Estimated by a model fitted to DFT

Within ML-HSE06, an extra O atom between lattice sites with substitutional Al on the Hf site as its nearest neighbour in monoclinic HfO2 (P21/c) (remark: shallow levels aren't counted) is found to have a +2/+1 ionization level above the VBM of 0.38 eV. Carbon in place of one nitrogen atom paired with a strontium atom occupying a gallium site in wurtzite GaN (P63mc) was studied in surrogate HSE06 (remark: shallow levels aren't counted), where its transition level above valence band (0/-1) equals 1.02 eV. Vacancy-assisted As on O sites (with V_O) carrying total charge +1 in Al2O3 (θ-phase) was studied in ML-predicted r2SCAN, where its migration barrier equals 2.8 eV. A complex of substitutional Ti on the Zr sublattice and interstitial Cu in monoclinic ZrO2 was studied in ML-predicted HSE06, where its binding energy of the complex formed via Ti_Zr(-1) + Cu_i(0) → Ti_Zr–Cu_i(-1) equals 0.7 eV. Within estimated HSE06, Se on the O sublattice immediately neighbouring an interstitial Be atom in α-quartz SiO2 (remark: shallow levels aren't counted) is found to have a position of the +2/0 level above the VBM of 4.77 eV. Within ML-estimated r2SCAN, the As_Si–V_Si complex [+3] in SiC (4H) is found to have a migration barrier of 6.12 eV. The Cd_Zr-P_Zr complex in Hf0.5Zr0.5O2 in hafnia's polar orthorhombic form, with Hf and Zr in alternate (001) planes was studied in ML-HSE06, where its binding energy (positive if they attract) (between neutral defects) equals 4.41 eV. Within ML-predicted r2SCAN, migration of interstitial Pt in Si (Fd-3m) (diamond-cubic, charge +2) is found to have a long-range migration barrier of 0.8 eV. Within estimated HSE06, the Li-on-Al substitution directly beside a vacancy on the Al sublattice in wurtzite AlN (remark: shallow levels aren't counted) is found to have a ε(0/-1) above the valence band maximum of 1.67 eV.